A fitted model's guesses for materials that may not exist (not simulated directly).

With ML-r²SCAN with HSE06 band edges, we obtain for a Si-on-Cu substitution in copper selenophosphate (Cu<sub>3</sub>PSe<sub>4</sub>) (I-42m, #121) (remark: further charges may be stable) a transition level ε(0/+) measured from the VBM of 0.8 eV.